{"compound": "Ba2MoO5", "space_group": "Pna21, #33", "method": "ML-r²SCAN", "effective mass of holes [m_0]": 9.7}
{"compound": "BaSn3S6", "space_group": "P21/m, #11", "method": "ML-r²SCAN+rVV10", "enthalpy of formation [eV atom⁻¹]": -0.89}
{"compound": "Na/ZnS (110) contact", "method": "ML-r²SCAN", "areal energy density of the interface [J/m^2]": -2.26}
{"compound": "Sc7Hg2Te2", "space_group": "Imm2, #44", "system": "(100) slab", "method": "ML-GGA-PBEsol", "surface energy [J/m^2]": 1.06}
{"compound": "YCuOS", "space_group": "P4/nmm, #129", "method": "ML-r²SCAN", "estimated band gap Eg [eV]": 1.97}
{"compound": "TaPd2Se4", "space_group": "P21/m, #11", "method": "ML-r²SCAN+rVV10", "estimated band gap Eg [eV]": 0.00}
{"compound": "Sc2HfNbO", "space_group": "P4/mmm, #123", "system": "(001) slab", "method": "ML-r²SCAN", "work function Φ [eV]": 3.05}
{"compound": "MnPd4Ga", "space_group": "F-43m", "system": "(100) surface", "method": "ML-r²SCAN", "work function Φ [eV]": 4.47}
{"compound": "arsenic-antimony-selenium-sulfur glass (25 at.% As, 15 at.% Sb, 12 at.% Se and 48 at.% S)", "method": "an ML model of a learned potential", "density [g/cm^3]": 3.66}
{"compound": "Sc8GaS4", "space_group": "I4/m, #87", "method": "ML-GGA-PBEsol", "shear modulus μ [GPa]": 40.3}
{"compound": "Ba2Y2CuAs2Pd3", "space_group": "P4/mmm, #123", "system": "neutral missing barium atom, under barium-rich conditions", "method": "ML-r²SCAN+rVV10", "formation energy [eV]": 2.91}
{"compound": "Y2Fe3Mo3Ru2O16", "space_group": "Cm, #8", "system": "(010) slab", "method": "ML-BEEF-vdW, on RPBE's structures", "BEEF-vdW oxygen adsorption energy E_ads [eV]": -0.10}